# Estimates from a network trained on simulations (not simulated directly)

At the ML-r²SCAN+rVV10 level, MnZrTe$_3$ (space group P2$_1$/m) shows a shear modulus of 25 GPa.

At the ML-r²SCAN+rVV10 level, NiRh2Sb3 (space group P-6m2) shows a formation energy of -0.4 eV per atom.

According to ML-r²SCAN+rVV10, CsKAl$_2$Ag$_4$Te$_2$Se$_4$ (space group P1) (remark: without LO-TO splitting) has a highest zone-center phonon of 361 cm⁻¹.

At the ML-r²SCAN level, TiTaW$_{14}$ (space group Cmmm) shows a predicted band gap of 0.0 eV.

According to ML-r²SCAN+rVV10 with HSE06 band edges, a Cr(110)/scheelite-type HfGeO$_4$(112) stack has an electron barrier of 2.2 eV.

At the ML-r²SCAN level, a dilute Ca solute in Ir (space group P63/mmc) shows a heat of solution from its element of 0.9 eV.

At the ML-r²SCAN level, Tb2GeB2O8 (space group Pbcn) shows a mean lattice thermal conductivity with one isotope of each element at 300 K by the Boltzmann equation in r2SCAN of 6 W/(m K).

At the ML-r²SCAN level, a crystalline Os$_3$Tc/HfO$_2$ stack, with 4.5 O/nm² at the interface (remark: a learned potential made the glass) shows a unrelaxed work of separation of 2.0 J/m².

According to ML-r²SCAN, the (001) surface of Rh5Ga6 (space group Immm) has a surface energy of 1.3 J/m².

At the ML-r²SCAN level, Co5P5Ir2Pt3 (space group P6322) shows a shear modulus of 75 GPa.

According to ML-r²SCAN, Hg$_8$PdV$_7$F$_{48}$ (space group C2/m) has a formation energy of -2.5 eV per atom.

According to ML-r²SCAN, amorphous As36Ta23Te41 (remark: a learned potential made the glass) has a static dielectric constant of 21.

At the ML-r²SCAN+rVV10 level, NdLaSe$_3$ (space group C2/m) shows a shear modulus of 27 GPa.

According to ML-HSE, Y$_5$RuZn$_4$ (space group P4/mmm) has a predicted band gap of 0.0 eV.

According to ML-r²SCAN+rVV10, the (103) surface of Al4SnAs2Te (space group I-42m) has an ionization energy of 5.1 eV.

At the ML-HSE level, CuNiAs2O7 (space group P21/c) shows a predicted band gap of 3.9 eV.

According to ML-r²SCAN, the (113) surface of B$_2$CoIn$_8$ (space group P4/mmm) has a surface energy of 0.6 J/m².

According to ML-r²SCAN, a dilute solid solution of silicon in Au (space group I$\bar{4}$3m) has a heat of solution from its element of 0.8 eV.

According to ML-r²SCAN, Sr/Sn site exchange in Ba$_2$SrSn$_2$O$_7$ (space group I4/mmm) (charge: 0) has an energy to exchange two nearby atoms of 4.4 eV.

According to ML-r²SCAN with HSE06 band edges, the V$_3$Pd/Si(001) metal-semiconductor junction (remark: this method failed a lab check) has an electron barrier of 0.5 eV.

According to ML-r²SCAN, K$_2$CuAsSe$_4$ (space group Fddd) has an electron effective mass of 0.8 electron masses.

According to ML-r²SCAN+rVV10, monolayer PtSe$_2$ in contact with ZrTe$_2$ has a unrelaxed work of separation of 0.3 J/m².

At the ML model of a dielectric-dependent hybrid+SOC level, the La$_{0.5}$Bi$_{0.5}$Ga$_{0.5}$In$_{0.5}$O$_3$/La$_x$Y$_{1-x}$ScO$_3$ (x = 0.5) heterojunction, coherently strained to (001)-oriented K$_{0.5}$Na$_{0.5}$TaO$_3$ (remark: this method failed a lab check) shows an electron barrier from the first layer into the second of 1.6 eV.

According to ML-RPBE, the (0001) surface of SrGaGe2 (space group P-3m1) has an adsorption energy of CO by RPBE of -0.3 eV.

According to ML-r²SCAN, Fe$_3$N$_3$H$_2$ (space group Cm) has a plasma frequency of 1.2 eV.

According to ML-r²SCAN+rVV10, Tl2PtS2 (space group Pbam) has a shear modulus of 14 GPa.

According to ML-HSE, Li2CrCl4 (space group P21/c) has an electronic permittivity of 2.9.

According to ML-r²SCAN, the (100) surface of Ra$_2$EuWO$_6$ (space group Fm$\bar{3}$m) has a surface energy of 0.9 J/m².

At the ML-r²SCAN+D3 level, amorphous Ge55Se34Te11 (remark: a learned potential made the glass) shows a predicted gap without tail states of 1.2 eV.

According to ML-r²SCAN, Zr$_2$CuSi (space group Pmc2$_1$) has a predicted band gap of 0.0 eV.

At the ML-HSE level, KTa(AsO4)2 (space group C2/m) shows a predicted band gap of 4.8 eV.

According to ML-r²SCAN+rVV10, Cs$_2$TlI$_3$ (space group Immm) has an electron effective mass of 0.6 electron masses.